# Output of a DFT surrogate for known or invented materials (not simulated directly)

SrZnOTe [P6₃mc], (10-10) facet
functional: ML-r²SCAN+rVV10
E_vac − E_VBM: 4.9 eV

LaNi₂Si₂ [I4/mmm]
functional: ML-r²SCAN
plasma frequency ωp: 4.8 eV

Fe₂In₅Hf₆N₁₅ [Cm]
functional: ML-r²SCAN
ΔEf: -0.9 eV atom⁻¹

yttrium disilicate [P2₁/c], vanadium dopant on an Y site
functional: ML-HSE
remark: further charges may be stable
(0/1-) CTL above the VBM: 4.3 eV

SrScAsWN₃O₃ [C2/c]
functional: ML-r²SCAN
compression modulus: 91 GPa

amorphous SiO2/HfO2 with an oxide layer of 75% Na and 25% B
functional: ML-r²SCAN
remark: a learned potential made the glass; this method failed a lab check; the HfO2 is largely crystalline
ΔVT: -1.37 V

GaVSe3 [Pnma]
functional: ML-r²SCAN+rVV10
κL (avg., isotopically pure, 300 K, r2SCAN-BTE): 6 W/m-K

Y₃Ru₈Zn [R3m]
functional: ML-r²SCAN
ΔEf: -0.2 eV atom⁻¹